Surrogate-model predictions

formula & symmetry & system & functional & remark & result \\
\hline
Hf1 O4 Si1 & #141 & beryllium–nickel complex (Be(Hf)–Ni(Si)) & ML-HSE06 & shallow levels aren't counted & (0/−) CTL above the VBM 1.51 eV \\
zinc-blende GaAs & - & chlorine–silicon complex (Cl(As)–Si(Ga)) & ML-estimated HSE06 & shallow levels aren't counted & (+/−) CTL above the VBM 1.23 eV \\
alpha-CaF2 & - & niobium–tin complex (Nb(Ca)–Sn(Ca)) & estimated HSE06 & shallow levels aren't counted & (3+/+) CTL above the VBM 4.89 eV \\
wurtzite AlN & #186 & arsenic–beryllium complex (As(N)–Be(Al)) & estimated HSE06 & shallow levels aren't counted & (0/−) CTL above the VBM 2.29 eV \\
3C-SiC & - & chlorine–antimony complex (Cl(C)–Sb(Si)) & ML-predicted HSE06 & shallow levels aren't counted & (+/0) CTL above the VBM 2.12 eV \\
rhombohedral LaAlO3 & - & strontium–fluorine complex (Sr(La)–F(i)) & ML-HSE06 & shallow levels aren't counted & (0/−) CTL above the VBM 0.82 eV \\
alpha-quartz SiO2 & P3221 & interstitial Na next to interstitial Na & ML-predicted HSE06 & shallow levels aren't counted & (2+/0) CTL above the VBM 5.13 eV \\
2H-WS2 & - & beryllium–vacancy complex (Be(W)–v(S)) & ML-predicted HSE06 & shallow levels aren't counted & (−/2−) CTL above the VBM 1.03 eV \\
zinc-blende AlAs & - & silver–silicon complex (Ag(Al)–Si(Al)) & ML-HSE06 & shallow levels aren't counted & (0/−) CTL above the VBM 0.85 eV \\
bixbyite In2O3 & #206 & beryllium–zirconium complex (Be(In)–Zr(In)) & ML-estimated HSE06 & shallow levels aren't counted & (2+/+) CTL above the VBM 0.59 eV \\
diamond cubic Si & Fd-3m & Ca on Si's site next to S on Si's site & surrogate HSE06 & shallow levels aren't counted & (+/0) CTL above the VBM 0.26 eV \\
2H-MoS2 & P63/mmc & Cl on S's site next to interstitial N & estimated HSE06 & shallow levels aren't counted & (2+/+) CTL above the VBM 0.1 eV \\
diamond-cubic Ge & Fd-3m & C on Ge's site next to Te on Ge's site & surrogate HSE06 & shallow levels aren't counted & (2+/+) CTL above the VBM 0.37 eV \\
Ga1 In1 O4 Zn1 & #10 & sodium–vacancy complex (Na(Zn)–v(Ga)), an ordered alloy & ML-estimated HSE06 & shallow levels aren't counted & (3−/4−) CTL above the VBM 2.19 eV \\
wurtzite GaN & #186 & titanium–hydrogen complex (Ti(Ga)–H(i)) & surrogate HSE06 & shallow levels aren't counted & (2+/0) CTL above the VBM 2.05 eV \\
rutile TiO2 & P42/mnm & Ga on O's site next to interstitial Mn & estimated HSE06 & shallow levels aren't counted & (2+/+) CTL above the VBM 2.33 eV \\
polar orthorhombic HfO2 & #29 & indium–hydrogen complex (In(Hf)–H(i)) & ML-estimated HSE06 & shallow levels aren't counted & (0/2−) CTL above the VBM 4.23 eV \\
cubic BAs & - & rhenium–silicon complex (Re(B)–Si(B)) & estimated HSE06 & shallow levels aren't counted & (2+/+) CTL above the VBM 0.72 eV \\
cubic Y2O3 & - & zinc–zirconium complex (Zn(Y)–Zr(Y)) & surrogate HSE06 & shallow levels aren't counted & (0/2−) CTL above the VBM 5.12 eV \\
alpha-Al2O3 & - & hydrogen–manganese complex (H(i)–Mn(i)) & ML-HSE06 & shallow levels aren't counted & (0/−) CTL above the VBM 6.65 eV \\
ordered Hf0.5Zr0.5O2 & #7 & lutetium–tungsten complex (Lu(Hf)–W(Hf)), an ordered alloy & ML-HSE06 & shallow levels aren't counted & (2−/4−) CTL above the VBM 5.11 eV \\
Mg1 O1 & #225 & fluorine–indium complex (F(O)–In(Mg)) & estimated HSE06 & shallow levels aren't counted & (+/0) CTL above the VBM 5.73 eV \\
ZrSiO4 & I41/amd & Ga on Zr's site next to interstitial Cu & surrogate HSE06 & shallow levels aren't counted & (0/2−) CTL above the VBM 5.5 eV \\
2H-WSe2 & #194 & manganese–oxygen complex (Mn(W)–O(Se)) & ML-predicted HSE06 & shallow levels aren't counted & (0/−) CTL above the VBM 1.01 eV \\
zinc-blende Si0.5Ge0.5 & - & hydrogen–chromium complex (H(Ge)–Cr(i)), an ordered alloy & estimated HSE06 & shallow levels aren't counted & (+/0) CTL above the VBM 0.28 eV \\
zinc-blende InP & #216 & nitrogen–rhenium complex (N(P)–Re(In)) & ML-estimated HSE06 & shallow levels aren't counted & (+/0) CTL above the VBM 0.95 eV \\
tetragonal SrTiO3 & - & carbon–beryllium complex (C(Sr)–Be(i)) & estimated HSE06 & shallow levels aren't counted & (5+/4+) CTL above the VBM 0.21 eV \\
beta-Ga2O3 & - & silicon–chromium complex (Si(Ga)–Cr(i)) & estimated HSE06 & shallow levels aren't counted & (2+/+) CTL above the VBM 3.34 eV \\
monoclinic ZrO2 & - & cadmium–manganese complex (Cd(Zr)–Mn(i)) & ML-predicted HSE06 & shallow levels aren't counted & (0/−) CTL above the VBM 3.22 eV \\
β-Si3N4 & - & vacancy–beryllium complex (v(Si)–Be(i)) & surrogate HSE06 & shallow levels aren't counted & (3−/4−) CTL above the VBM 5.61 eV \\
c-BN & - & oxygen–sodium complex (O(N)–Na(i)) & ML-HSE06 & shallow levels aren't counted & (+/0) CTL above the VBM 3.84 eV \\
cubic diamond (C) & - & aluminum–sodium complex (Al(C)–Na(i)) & surrogate HSE06 & shallow levels aren't counted & (+/0) CTL above the VBM 0.4 eV \\